Surrogate-model predictions

At the estimated r²SCAN+rVV10 level, P6_3/mmc Sm(0001) deposited on I4/mmm NbGa3(101) shows an interface separation energy of 2.92 J m-2.
According to estimated r²SCAN+rVV10, Fm-3m CoSi2(110) on I-42d CuBS2(101) (remark: this method failed a lab check: work of separation) has an interface separation energy of 1.86 J m-2.
At the estimated r²SCAN+rVV10 level, I4/mcm Mo5Si3(101) deposited on Pm-3m NdCd(111) shows an interface separation energy of 3.08 J m-2.
At the estimated r²SCAN+rVV10 level, P6_3/mmc Lu(10-10) deposited on I4/mmm Sr2TiO4(001) (remark: this method failed a lab check: work of separation) shows an interface separation energy of 1.57 J m-2.
At the estimated r²SCAN+rVV10 level, P6_3/mmc Ho(0001) deposited on Fm-3m HfO2(111) (remark: this method failed a lab check: work of separation) shows an interface separation energy of 2.14 J m-2.
At the estimated r²SCAN+rVV10 level, I4/mmm Cs2HgO2(001) deposited on R-3m CuFeO2(01-12) shows an interface separation energy of 0.37 J m-2.
According to estimated r²SCAN+rVV10, P-3m1 La2O3(01-11) deposited on P2_1/m PbTi3O7(101) has an interface separation energy of 1.18 J m-2.
According to estimated r²SCAN+rVV10, I4/m Zr5Te4(110) deposited on R-3m SrCN2(01-12) (remark: this method failed a lab check: work of separation) has an interface separation energy of 0.78 J m-2.
According to estimated r²SCAN+rVV10, P6/mmm SrAg5(0001) deposited on Pm-3m ZrIr3(111) has an interface separation energy of 2.98 J m-2.
At the estimated r²SCAN+rVV10 level, P4_2/nmc ZrO2(101) deposited on P4_2/mmc PtS(100) shows an interface separation energy of 1.01 J m-2.
According to estimated r²SCAN+rVV10, Fm-3m Ca(110) deposited on Fd-3m Lu2Ti2O7(110) (remark: this method failed a lab check: work of separation) has an interface separation energy of 1.45 J m-2.
At the estimated r²SCAN+rVV10 level, Pm-3m YAg(110) deposited on Pna2_1 ZnSiN2(010) (remark: this method failed a lab check: work of separation) shows an interface separation energy of 2.23 J m-2.